Estimates from a network trained on simulations

When amorphous As44Ga39La17 oxynitride with 33% N is calculated with ML-r2SCAN (remark: a learned potential made the glass), the formation energy per atom is -1.8 eV per atom. We ran ML-HSE06+SOC on In0.375Ga0.625As/In0.1875Al0.8125Sb on GaSb(001) (remark: this method failed a lab check) and found that its Ec(In0.1875Al0.8125Sb) - Ec(In0.375Ga0.625As) is 1.3 eV. When Rh3 Ti3 Zn1 [Cmcm] is calculated with ML-r2SCAN, the estimated bandgap is 0.0 eV. When hexagonal Zn(0001) on monoclinic Y2Si2O7(010) is calculated with ML-r²SCAN+rVV10 with HSE06 band edges (remark: this method failed a lab check), the electron injection barrier is 2.7 eV. When the HfGa3–ZnTe(110) interface is calculated with ML-r2SCAN, the interfacial energy per unit area (γ_int) is 1.0 J/m^2. When amorphous Ti67Zr21Ta12 oxide is calculated with ML-r2SCAN (remark: a learned potential made the glass), the low-frequency dielectric constant is 28. We ran ML-r²SCAN+rVV10 on H3 I1 N7 O4 Pt4 [P-1] and found that its formation energy per atom is -0.2 eV per atom. We ran ML-r²SCAN with HSE06 band edges on Sc5Sn3 on Si(001), with segregated As (remark: this method failed a lab check) and found that its electron injection barrier is 0.1 eV.